ML-r²SCAN predicts that DyNiS2 (Cmcm) (remark: 4f levels left out) has an estimated band gap of 0.00 eV.
ML-r2SCAN+rVV10 predicts that Ba₄SrGeTe₅Se₂ (#3) has an estimated band gap of 1.08 eV.